Note: every value here is a machine-learned estimate of the named method's result; none was calculated or measured. Some random noise has been added.

Question: For substitutional In at the interface of Si(001) with an overlayer of BaGe (relaxed from COD 2311050) (remark: an idealized interface), what is the segregation energy (final minus initial energy as the dopant leaves the semiconductor interior for the best interface site) in ML-estimated DFT-r2SCAN? Answer: -1.71 eV.
For reference, the ML-estimated r2SCAN+rVV10 relaxed adhesion energy (work per area to split the interface, minimized over which surface keeps the impurity) for a film of Cu(001) on C-terminated tungsten carbide-structured WC(0001) with 1.3e15 atoms/cm² of Si at the interface (remark: this method has passed no lab check, and failed one on pairs that react) is 2.8 J/m².
In this work, the total neutral-cluster binding energy for a vacancy with one Sn and one Se on neighbouring lattice sites in diamond cubic silicon at the ML-estimated DFT-HSE06 level is 3.89 eV.
The ML-estimated DFT-r2SCAN interface segregation energy (lowest-energy interface site minus semiconductor bulk site) for one Ga atom in place of a host Si atom at the interface that Si(001) forms with HfN (remark: an idealized interface) is about -0.6 eV.
When the P3SV complex in diamond-cubic Ge (Fd-3m) is treated with ML-estimated DFT-HSE06, the cluster binding energy (isolated neutral vacancy and dopants minus the neutral cluster) is 6.8 eV.
As for the complex formed when one Cl atom in an interstitial position joins a complex of one vacancy and four Ga on adjoining lattice sites in α-Ge (remark: all defects neutral), the interstitial-to-cluster binding energy with ML-estimated DFT-HSE06 comes out at 4.8 eV.
[ML-estimated DFT-r2SCAN] The segregation energy (energy change on moving the dopant from inside the semiconductor to its most stable interface site) for the ErSb (rock salt)/SiGe(110) heterointerface hosting Be substituting for Si (remark: an idealized interface) is -0.9 eV.
